Estimates, from a fitted model

ML-estimated band gap [eV]:
GaAgSi1.2Ge1.8Se8, 2.24
Zn0.65S0.7Ga0.3P0.35, 2.62
AgGa5Te8, 1.05
PI3F6, 2.66
Cu2O0.97N0.03, 2.27
Cs2HgGe3Te8, 1.10
Cu1.7Ag0.3ZnSnS4, 1.48
Ni2NbN3, 1.07
Na2Ge3PdBr6O24, 2.61
Al1.9Ga0.1ZnS4, 3.61
Ba6Pb6O24H12, 2.75
RhV2BiO8, 1.42
HfTl2S0.06Se2.94, 0.92
CrSe0.02S1.58, 0.92
Ba2Er0.95Tm0.05NbO6, 3.81
Ag2HgGeSe4, 0.95
Tl0.2K0.8EuSiS4, 1.70
K2Cd0.55Hg5.45S7, 1.72
CsAg0.02Cu1.98Cl3, 4.23
NaBi0.6Y1.4Sb3O11 (space group Pn-3), 3.60
LiTi2As3O12, 3.21
InGaZnS4, 3.22
Ca2ScTiO6, 3.50
SrIn2Se2S2, 2.59
CsCdAs, 0.54
HfSe1.31S0.69, 1.39
LaAsI6, 2.32
Li2Cd0.96Hg0.04GeS4, 3.09
Cs1.8Rb0.2Sn3Sb2S10, 2.27
Zr(TeO4)2, 3.45
Eu2Ge2Se7, 1.47
LaMg3P3, 1.12